# Surrogate-model predictions for real and hypothetical materials

In₂Ga (space group I4/mmm, no. 139), neutral missing Ga atom, Ga-rich conditions by ML-r2SCAN => defect formation energy 0.01 eV
SiGe (Ge fraction 0.6875)/AlAsSb (Sb fraction 0.5) interface on Si(110) by ML-HSE06 + spin-orbit coupling (remark: this method failed a lab check) => barrier height for electrons going from Si₀.₃₁₂₅Ge₀.₆₈₇₅ to AlAs₀.₅Sb₀.₅ -0.34 eV
amorphous Y at 2.834 g/cm³ by ML-r2SCAN+rVV10 (remark: a learned potential made the glass) => formation energy 0.13 eV atom⁻¹
Na5Zr2F13 (space group C2/m) by ML-r2SCAN => valence-band hole effective mass 14.5 mₑ